Machine-learning estimates, not calculations

1. β-Ga2O3, migration of the Nb_Ga–V_Ga pair, singly negative: estimated HSE06 hybrid DFT migration barrier 2.71 eV
2. anatase TiO2 [I41/amd], Ga on Ti's site next to interstitial Fe: surrogate HSE06 hybrid DFT binding energy of the complex (energy released on pairing) for (Ga_Ti–Fe_i)^2+ from Ga_Ti^1- + Fe_i^3+ 0.63 eV
3. 2H-WSe2, Mo_W-Mo_W associate: estimated HSE06 hybrid DFT binding energy of the complex (energy released on pairing) for E_F at the CBM -0.16 eV
4. m-HfO2, Ta_Hf-Be_i associate: ML-estimated HSE06 hybrid DFT binding energy of the complex (energy released on pairing) for (Ta_Hf–Be_i)^3+ from Ta_Hf^1+ + Be_i^2+ -0.35 eV
5. HfZrO4 [Pc], Al on Zr's site next to Ti on Zr's site, an ordered alloy: surrogate HSE06 hybrid DFT binding energy of the complex (energy released on pairing) for Fermi level at the host's own trapped hole's level 0.13 eV
6. wurtzite GaN, interstitial Co diffusion, triply positive: estimated r2SCAN meta-GGA migration barrier 1.87 eV
7. 3C-SiC, interstitial Nb diffusion, singly positive: ML-predicted r2SCAN meta-GGA migration barrier 1.69 eV
8. zincblende GaAs, interstitial W diffusion, singly positive: surrogate HSE06 hybrid DFT migration barrier 1.11 eV
9. A-type La2O3, Sr_La-Cr_i associate: surrogate HSE06 hybrid DFT binding energy of the complex (energy released on pairing) for neutral defects 3.61 eV
10. 2H-MoS2, Cl_S-Na_i associate: surrogate HSE06 hybrid DFT binding energy of the complex (energy released on pairing) for (Cl_S–Na_i)^0 from Cl_S^0 + Na_i^1+ + e⁻ 0.08 eV
11. diamond-cubic Ge [Fd-3m], P_Ge-C_i associate: ML-estimated HSE06 hybrid DFT (remark: shallow levels aren't counted) acceptor level (1-/0) above E_v 0.63 eV
12. alpha-quartz SiO2 [P3221], Ga_Si-Sn_Si associate: ML-estimated HSE06 hybrid DFT binding energy of the complex (energy released on pairing) for (Ga_Si–Sn_Si)^2- from Ga_Si^1- + Sn_Si^1- -1.11 eV
13. Si2N2O [Cmc21], I on O's site next to P on Si's site: surrogate HSE06 hybrid DFT binding energy of the complex (energy released on pairing) for neutral defects 3.85 eV
14. bixbyite In2O3, C_O-Ni_i associate: ML-predicted HSE06 hybrid DFT binding energy of the complex (energy released on pairing) for (C_O–Ni_i)^2+ from C_O^2+ + Ni_i^0 0.82 eV
15. theta-Al2O3, Fe_Al-Mg_Al associate: estimated HSE06 hybrid DFT binding energy of the complex (energy released on pairing) for (Fe_Al–Mg_Al)^1+ from Fe_Al^1+ + Mg_Al^0 0.72 eV
16. WS2 [P63/mmc], Ta migration by the interstitial mechanism, bulk 2H, charge +2: ML-estimated HSE06 hybrid DFT migration barrier 1.55 eV
17. wurtzite AlN [P63mc], La_Al-P_N associate: ML-estimated HSE06 hybrid DFT binding energy of the complex (energy released on pairing) for (La_Al–P_N)^4+ from La_Al^1+ + P_N^3+ 1.39 eV
18. C [Fd-3m], P_C-Pd_C associate: ML-estimated HSE06 hybrid DFT binding energy of the complex (energy released on pairing) for neutral defects 3.12 eV
19. MgO [Fm-3m], Ge on Mg's site next to interstitial Cr: estimated HSE06 hybrid DFT (remark: shallow levels aren't counted) acceptor level (1-/0) above E_v 5.69 eV
20. cuprite Cu2O, interstitial La diffusion, triply positive: ML-estimated r2SCAN meta-GGA migration barrier 0.86 eV
21. zincblende ZnTe, interstitial Mo diffusion, singly positive: ML-HSE06 hybrid DFT migration barrier 1.07 eV
22. wurtzite BeO, interstitial Sb diffusion, singly positive: surrogate r2SCAN meta-GGA migration barrier 1.39 eV
23. diamond-cubic Si, interstitial Pd diffusion, doubly positive: ML-r2SCAN meta-GGA migration barrier 0.64 eV
24. zinc-blende InP [F-43m], C on P's site next to interstitial Mn: ML-HSE06 hybrid DFT binding energy of the complex (energy released on pairing) for (C_P–Mn_i)^1+ from C_P^1- + Mn_i^2+ 1.08 eV
25. zircon-type ZrSiO4, Ti_Zr-N_i associate: ML-estimated HSE06 hybrid DFT binding energy of the complex (energy released on pairing) for (Ti_Zr–N_i)^2+ from Ti_Zr^0 + N_i^2+ 0.66 eV
26. indium gallium zinc oxide InGaZnO4 [P2/m], Be_In-P_In associate, modeled as an ordered alloy: ML-predicted HSE06 hybrid DFT (remark: shallow levels aren't counted) triple donor level (2+/3+) above E_v 0.04 eV
27. alpha-SnO, Na_Sn-P_Sn associate: ML-HSE06 hybrid DFT binding energy of the complex (energy released on pairing) for neutral defects 1.19 eV
28. HfSiO4 [I41/amd], Sb_Si-Zn_Hf associate: surrogate HSE06 hybrid DFT binding energy of the complex (energy released on pairing) for (Sb_Si–Zn_Hf)^1+ from Sb_Si^1+ + Zn_Hf^0 0.54 eV
29. h-BN [P63/mmc], B on N's site next to F on N's site: surrogate HSE06 hybrid DFT (remark: shallow levels aren't counted) double acceptor level (2-/1-) above E_v 4.87 eV
30. zinc-blende SiGe [F-43m], S on Si's site next to a vacancy of Si, an ordered alloy: ML-estimated HSE06 hybrid DFT (remark: shallow levels aren't counted) donor level (0/1+) above E_v 0.22 eV
31. zincblende ZnS, S_Zn-Y_Zn associate: ML-predicted HSE06 hybrid DFT (remark: shallow levels aren't counted) donor level (0/1+) above E_v 1.99 eV
32. rutile SnO2 [P42/mnm], Cl on O's site next to Sc on Sn's site: surrogate HSE06 hybrid DFT binding energy of the complex (energy released on pairing) for (Cl_O–Sc_Sn)^3+ from Cl_O^2+ + Sc_Sn^1+ 0.95 eV